# Surrogate-model predictions for materials that may not exist

Formula	Symmetry	Case	Theory	Surface formation energy [J/m2]
MgAg$_{2}$SiTe$_{4}$(032) surface	Pc	-	ML-r2SCAN+rVV10	0.38
Mo3MgZr5	Pnma	(101) surface	ML-DFT-r2SCAN	1.77
stannite CdCu$_{2}$GeS$_{4}$(001) surface	-	-	ML-r2SCAN+rVV10	0.54
LaMg9Pd3	Cm	(100) surface	ML-DFT-r2SCAN	0.95
IrTiP(111) surface	F$\bar{4}$3m	-	ML-DFT-r2SCAN	1.91
CuMg$_{15}$Si$_{16}$As$_{24}$P$_{8}$($\bar{1}$22) surface	P1	-	ML-DFT-r2SCAN	0.78
CuSc$_{2}$LiS$_{4}$(010) surface	Pm	-	ML-r2SCAN+rVV10	0.74
CuAl	Pnma	(210) surface	ML-RPBE	0.98
Li$_{4}$Ge$_{5}$F$_{30}$(001) surface	P$\bar{1}$	-	ML-r2SCAN+U+rVV10	0.17
RuVTa$_{2}$(111) surface	P4/mmm	-	ML-DFT-r2SCAN	2.97
Ta$_{3}$O$_{6}$N(100) surface	Cc	-	ML-r2SCAN+U	1.08
Au$_{2}$ZnBa$_{2}$(101) surface	Immm	-	ML-DFT-r2SCAN	0.50